crystal; space group; system; method; ionization energy [eV]
MgZn2O4(001); Pmna; from the bulk band edges; ML-r2SCAN; 5.75
Sr2ZnSb2; Cmc21; (010) surface, from the bulk band edges; ML-HSE06; 2.99
Sr2Mn3O8(010); C2/m; from the bulk band edges; ML-HSE06; 6.09
NbCrI3Cl2(01-18); R3m; from the bulk band edges; ML-r²SCAN+U+rVV10; 5.31
SrCaAgF5(001); Pnma; from the bulk band edges; ML-HSE06; 6.64
Zn2Si3O8(110); C2/m; from the bulk band edges; ML-HSE06; 8.65
manganous fluoride(011); Pnma; from the bulk band edges; ML-HSE06; 7.46
Ba3Co2O6(11-21); P321; from the bulk band edges; ML-HSE06; 5.17